Estimates, from a fitted model

Columns: ML-estimated band gap [eV]; ML-estimated melting temperature T_m [K]; ML-estimated thermal conductivity [W/m·K]
CsEuGeS4 (P21): 1.8, 1166, 1.1
Ca$_{3}$Fe$_{2}$O$_{9}$Te: 2.3, 1812, 3.4
BiPdSc: 0.13, 1522, 4.8
Br$_{12}$Hg$_{3}$I$_{3}$Pb$_{2}$Rb$_{8}$: 2.8, 706, 0.24
As$_{3}$Hg$_{2}$Nb: 0.59, 920, 2.2
Cs$_{2}$S$_{8}$Si$_{3}$Zn: 4.2, 1023, 0.9
palladium(IV) chloride (PdCl$_{4}$): 1.4, 386, 3.3
V1.8As0.2O5: 2.1, 1050, 2.9
Cd0.88Zn0.12O: 2.6, 1493, 4.2
Na$_{6}$O$_{8}$SeSi: 4.3, 1144, 1.8
Cs$_{0.05}$Rb$_{0.95}$AuCl$_{4}$: 2.4, 562, 0.73
MoSe$_{1.79}$S$_{0.21}$: 1.6, 1460, 20
AgAsCdSe3: 1.6, 800, 0.42
Al$_{0.9}$C$_{0.1}$N: 5.5, 2215, 12
AlHNi$_{2}$O$_{3}$: 1.5, 1351, 6.9
Zn$_{0.96}$Hg$_{0.04}$S: 3.3, 1797, 6.9